Formula; Method; Remark; EWF [eV]
a-SiO2 with a Mo3Ir overlayer; ML-r²SCAN; "a learned potential made the glass; this method failed a lab check"; 4.19